Machine-learning estimates, not calculations

{"formula": "film of cubic MgTe₂(100) on cubic SrSe(100)", "xc": "surrogate r2SCAN+rVV10", "work of separation [J/m²]": 0.32}
{"formula": "film of hexagonal ZnS(0001)B on trigonal MgBr₂(0001)", "xc": "surrogate r2SCAN+rVV10", "work of separation [J/m²]": 0.19}
{"formula": "Cu(001) on a BaO(110) substrate", "xc": "surrogate r2SCAN+rVV10", "remark": "this method failed a lab check: a work of adhesion's change between two substrates", "work of separation [J/m²]": 1.1}
{"formula": "film of B2 VTc(100) on orthorhombic Ba₃P₄(010)", "xc": "surrogate r2SCAN+rVV10", "remark": "this method failed a lab check: work of separation", "work of separation [J/m²]": 2.32}
{"formula": "film of monoclinic Nb₆C₅(111̄) on cubic Nb₃Pt(111)", "xc": "surrogate r2SCAN+rVV10", "work of separation [J/m²]": 4.32}
{"formula": "R-3m PtCoO2(0001) on Fd-3m HfW2(100)", "xc": "surrogate r2SCAN+rVV10", "work of separation [J/m²]": 6.8}
{"formula": "Pnma GeSe(100) on Cmcm BaZnOS(011)", "xc": "surrogate r2SCAN+rVV10", "work of separation [J/m²]": 0.59}
{"formula": "film of tetragonal MnF₂(110) on cubic CaO(100)", "xc": "surrogate r2SCAN+rVV10", "work of separation [J/m²]": 1.01}
{"formula": "film of D88 Ti₅Si₃(0001) on trigonal TiS₂(0001)", "xc": "surrogate r2SCAN+rVV10", "remark": "this method failed a lab check: work of separation", "work of separation [J/m²]": 2.48}
{"formula": "film of cubic CoO(100) on trigonal Mg₃Nb₆O₁₁(101̄0)", "xc": "surrogate r2SCAN+rVV10", "work of separation [J/m²]": 1.25}
{"formula": "Zr(0001) on a Bi₂O₃(1̄01) substrate", "xc": "surrogate r2SCAN+rVV10", "remark": "this method failed a lab check: a work of adhesion's change between two substrates", "work of separation [J/m²]": 4.05}
{"formula": "film of hexagonal TaB₂(101̄2) on cubic PbTe(110)", "xc": "surrogate r2SCAN+rVV10", "remark": "this method failed a lab check: work of separation", "work of separation [J/m²]": 1.69}
{"formula": "P63/mmc Er(0001) on Pmn21 WTe2(001)", "xc": "surrogate r2SCAN+rVV10", "work of separation [J/m²]": 1.87}
{"formula": "film of orthorhombic ScAlN₂(100) [wurtzite (11-20)] on SiO₂(101) [P4₁2₁2]", "xc": "surrogate r2SCAN+rVV10", "work of separation [J/m²]": 2.37}
{"formula": "Imm2 Cu2GeTe3(010) on I-4 ZnIn2Te4(100)", "xc": "surrogate r2SCAN+rVV10", "remark": "this method failed a lab check: work of separation", "work of separation [J/m²]": 0.25}
{"formula": "film of γ′-Cu₃Al(001) on L-Mg₂NF(001)", "xc": "surrogate r2SCAN+rVV10", "remark": "this method failed a lab check: work of separation", "work of separation [J/m²]": 1.31}